ML-r2SCAN gives the interface between Pd3Ta and a-HfO2, with 4.5 interfacial O atoms per nm² (remark: a learned potential made the glass) a unrelaxed work of separation of 3.20 J/m².
ML-r2SCAN predicts that the interface between crystalline Al3Ir and a-Al2O3, with 2 interfacial O atoms per nm² (remark: a learned potential made the glass; this method failed a lab check) has an effective work function of 3.70 eV.
ML-RPBE predicts that Ga2Sn2IrO7(010) (Pc) has an adsorption energy of H by RPBE of -0.34 eV.
ML-r2SCAN predicts that Fe2SeO (C2/m) has a plasma frequency of 1.13 eV.